| Formula | Space group | System | Method | Surface energy per unit area [J/m2] |
|---|---|---|---|---|
| Ba<sub>4</sub>Sr<sub>4</sub>Mg<sub>3</sub> | P4/mbm, tetragonal | (301) surface plane | ML-DFT (LDA) | 0.47 |
| SmMnCuGePt<sub>5</sub> | P6<sub>3</sub>mc, hexagonal | (10-10) surface plane | ML-DFT-r2SCAN | 1.57 |
| Nb2Co13 | C2/m | (60-1) surface | ML-DFT-r2SCAN | 2.54 |
| NiSnTe3 | Pnma | (201) surface | ML-DFT-r2SCAN | 0.19 |
| AuGaMgAlTe<sub>4</sub> | I-4, tetragonal | (103) surface plane | ML-r2SCAN+rVV10 | 0.37 |
| Li2LaYTe4 | P-1 | (01-1) surface | ML-DFT-r2SCAN | 0.34 |
| Sr<sub>2</sub>HgC | Cmcm, orthorhombic | (001) surface plane | ML-DFT-r2SCAN | 0.47 |
| Rh2HfIn | I4/mmm | (301) surface | ML-DFT-r2SCAN | 1.89 |